Estimated by a model fitted to DFT

compound	symmetry	system	theory	pair binding energy (Ag_Hf(-1) + P_O(+5) → Ag_Hf–P_O(+4)) [eV]
monoclinic HfO2	P21/c	Ag atom occupying a Hf site paired with a P atom occupying an O site	ML-estimated HSE06	4.63